Task: estimate the ML-r2SCAN shifted to the HSE06 gap result for Ra3AgF7 (No. 63).
Answer: birefringence at a wavelength of 589 nm 0.0067

Q: What does ML-r2SCAN shifted to the HSE06 gap give for Li2Fe2MoWO10 (No. 142)?
A: The birefringence at a wavelength of 589 nm is 0.035.

Q: What does ML-r2SCAN shifted to the HSE06 gap give for Na2GdF5 (No. 62)?
A: The birefringence at a wavelength of 589 nm is 0.0081.

Q: What does ML-r2SCAN shifted to the HSE06 gap give for YIn3Bi2O9 (No. 4)?
A: The birefringence at a wavelength of 589 nm is 0.038.

Q: What does ML-r2SCAN+rVV10 shifted to the HSE06 gap give for C16H11NO3 (P-1)?
A: The birefringence at a wavelength of 589 nm is 0.68.

Q: What does ML-r2SCAN shifted to the HSE06 gap give for AgNiPO4 (No. 14)?
A: The birefringence at a wavelength of 589 nm is 0.0210.

Task: estimate the ML-r2SCAN shifted to the HSE06 gap result for Li2GeO3 (No. 12).
Answer: birefringence at a wavelength of 589 nm 0.032

Task: estimate the ML-r2SCAN+rVV10 shifted to the HSE06 gap result for Ba4CdSb2TeP4 (No. 12).
Answer: birefringence at a wavelength of 589 nm 0.74

Q: What does ML-r2SCAN+rVV10 shifted to the HSE06 gap give for C30H22Cl2LiS2O12 (P-1)?
A: The birefringence at a wavelength of 589 nm is 0.70.

Task: estimate the ML-r2SCAN+rVV10 shifted to the HSE06 gap result for Li4Se3SBrCl3O12 (No. 12).
Answer: birefringence at a wavelength of 589 nm 0.29

Q: What does ML-r2SCAN+U shifted to the HSE06 gap give for K2TlMoF6 (No. 14)?
A: The birefringence at a wavelength of 589 nm is 0.0078.

Q: What does ML-r2SCAN+rVV10 shifted to the HSE06 gap give for CsNaMgSe2 (No. 67)?
A: The birefringence at a wavelength of 589 nm is 0.027.